Estimates for ideal, clean interfaces

Formula	Functional	Ideal work of separation (W_sep) [J/m²]
cubic C (100)/Cu3VS4 (100) junction	ML-r2SCAN+rVV10	1.5
hexagonal CdS (0001)A/Li2S (111) junction	ML-r2SCAN+rVV10	0.7
WC (11-20)/TaGe2 (10-10) junction	ML-r2SCAN+rVV10	4.3
SrNb4O6 (001)/AuSn4 (010) junction	ML-r2SCAN+rVV10	1